These calculated values have been blurred a little, so none is exact

- baddeleyite-type HfO2, (Nb_{Hf}–Ba_{Hf}) defect complex: approximate HSE06 pairing energy (energy cost of separating the pair) for (Ba_{Hf}-Nb_{Hf})^{-3} from Ba_{Hf}^{-2} + Nb_{Hf}^{-1} -0.58 eV